Calculated results with some random noise added

1. θ-alumina in C2/m, (V_Al–Mg_Al) defect complex: approximate HSE06 hybrid DFT (remark: Mg_Al–v_Al can rearrange into a lower defect) binding energy Eb (positive = bound) for Mg_Al′ + V_Al^× -> (Mg_Al–V_Al)′ -0.08 eV
2. β-Ga2O3 in C2/m, Be on Ga's site next to Fe on Ga's site: approximate HSE06 hybrid DFT binding energy Eb (positive = bound) for neutral defects 0.3 eV
3. m-hafnium oxide, (W_Hf–S_O) defect complex: approximate HSE06 hybrid DFT (remark: S_O–W_Hf(+8) may not be converged; the host may rearrange around S_O–W_Hf(+8); the host may rearrange around S_O(+6); S_O(+6) may not be converged; a level of S_O–W_Hf may be missing) binding energy Eb (positive = bound) for S_O^•••••• + W_Hf^•• -> (S_O–W_Hf)^•••••••• -1.68 eV
4. hexagonal gallium nitride, (Ga_i–Mn_Ga) defect complex: approximate HSE06 hybrid DFT (remark: Mn_Ga–Ga_i(+2) has rearranged away from the named sites) binding energy Eb (positive = bound) for EF at midgap 3.55 eV
5. ordered Hf0.5Zr0.5O2 in Pc, (V_Zr–Ta_Hf) defect complex, compositionally ordered alloy: approximate HSE06 hybrid DFT (remark: the host may rearrange around Ta_Hf–v_Zr(0); Ta_Hf–v_Zr can rearrange into a lower defect; the host may rearrange around v_Zr(-1); v_Zr can rearrange into a lower defect) binding energy Eb (positive = bound) for Ta_Hf^• + V_Zr′ -> (Ta_Hf–V_Zr)^× 0.96 eV